Estimated by a model fitted to DFT

- zinc-blende CdTe, Ge interstitial migration, net charge 0: surrogate HSE06 hybrid DFT migration barrier 0.61 eV
- garnet Y3Al5O12, Br interstitial migration, triply positive: surrogate r2SCAN meta-GGA migration barrier 1.41 eV